In4SnSe3S3 (Pbcm), I on Se's site | ML-r2SCAN+rVV10 with HSE06 band edges (remark: further charges may be stable) | charge-state transition level (0/+1) referenced to the VBM: 1.29 eV
Al$_3$InN$_4$ (Cm), N$_{Al}$ | ML-r2SCAN with HSE06 band edges (remark: further charges may be stable) | charge-state transition level (0/+1) referenced to the VBM: 1.59 eV
CN$_4$Si$_2$ (Aea2), O$_{N}$ | ML-HSE06 hybrid DFT (remark: further charges may be stable) | charge-state transition level (0/+1) referenced to the VBM: 2.79 eV
Ag$_2$AlInO$_4$ (P-3m1), H$_{i}$ | ML-HSE06 hybrid DFT (remark: further charges may be stable) | charge-state transition level (0/+1) referenced to the VBM: 1.97 eV
B$_{14}$CaMg (Imma), H$_{i}$ | ML-DD-RSH-CAM (remark: further charges may be stable) | charge-state transition level (0/+1) referenced to the VBM: 1.76 eV
BaO$_9$TeW$_2$ (P2$_1$), F$_{O}$ | ML-HSE06 hybrid DFT (remark: further charges may be stable) | charge-state transition level (0/+1) referenced to the VBM: 3.68 eV
AlBa$_2$Te$_5$Ti (Cmc2$_1$), Ba$_{Ti}$ | ML-r2SCAN+rVV10 with HSE06 band edges (remark: further charges may be stable) | charge-state transition level (0/+1) referenced to the VBM: 0.44 eV
BiGdGe$_{26}$Si$_{26}$ (R3m), V$_{Bi}$ | ML-r2SCAN+rVV10 with HSE06 band edges (remark: further charges may be stable) | charge-state transition level (0/+1) referenced to the VBM: 0.18 eV
Ga3AlN4 (Pm), C on N's site | ML-r2SCAN with HSE06 band edges (remark: further charges may be stable) | charge-state transition level (0/+1) referenced to the VBM: 0.49 eV
Au$_2$BaO$_4$ (I4$_1$/a), Zr$_{Ba}$ | ML-DD-RSH-CAM (remark: further charges may be stable) | charge-state transition level (0/+1) referenced to the VBM: 2.72 eV
Ga3AlSb4 (P-43m), Sb on Al's site | ML-DD-RSH-CAM (remark: further charges may be stable) | charge-state transition level (0/+1) referenced to the VBM: 0.94 eV
K2Ni2Ti2O7 (P-31m), Ca on K's site | ML-r2SCAN with HSE06 band edges (remark: further charges may be stable) | charge-state transition level (0/+1) referenced to the VBM: 3.79 eV
wolframite indium niobate, H$_{i}$ | ML-DD-RSH-CAM (remark: further charges may be stable) | charge-state transition level (0/+1) referenced to the VBM: 4.91 eV
BaP8 (P-1), S on P's site | ML-r2SCAN with HSE06 band edges (remark: further charges may be stable) | charge-state transition level (0/+1) referenced to the VBM: 0.78 eV
zinc silicon phosphide (P-4m2), Si$_{i}$ | ML-r2SCAN with HSE06 band edges (remark: further charges may be stable) | charge-state transition level (0/+1) referenced to the VBM: 1.11 eV
La$_3$Na$_2$O$_7$PbRb (P6$_3$/mmc), V$_{O}$ | ML-HSE06 hybrid DFT (remark: further charges may be stable) | charge-state transition level (0/+1) referenced to the VBM: 2.91 eV
Cs2HfTe3 (Cmcm), interstitial Cs | ML-r2SCAN+rVV10 with HSE06 band edges (remark: further charges may be stable) | charge-state transition level (0/+1) referenced to the VBM: 1.42 eV
Zn2GeSiP4 (I-4), Sb on Ge's site | ML-r2SCAN with HSE06 band edges (remark: further charges may be stable) | charge-state transition level (0/+1) referenced to the VBM: 1.56 eV
FeSi2 (Cmce), As on Si's site | ML-r2SCAN with HSE06 band edges (remark: further charges may be stable) | charge-state transition level (0/+1) referenced to the VBM: 1.34 eV
GaInN$_2$ (I-42d), Te$_{N}$ | ML-HSE06 hybrid DFT (remark: further charges may be stable) | charge-state transition level (0/+1) referenced to the VBM: 1.59 eV
AuScSn (F-43m), Cr$_{Sc}$ | ML-HSE06 hybrid DFT (remark: further charges may be stable) | charge-state transition level (0/+1) referenced to the VBM: 0.01 eV
Al$_2$GeO$_5$ (P-1), V$_{O}$ | ML-DD-RSH-CAM (remark: further charges may be stable) | charge-state transition level (0/+1) referenced to the VBM: 3.99 eV
Mg$_2$S$_2$SeZn (Cmc2$_1$), Mn$_{Zn}$ | ML-HSE06 hybrid DFT (remark: further charges may be stable) | charge-state transition level (0/+1) referenced to the VBM: 0.15 eV
αII-vanadium oxyphosphate, F$_{O}$ | ML-r2SCAN+rVV10 with HSE06 band edges (remark: further charges may be stable) | charge-state transition level (0/+1) referenced to the VBM: 1.88 eV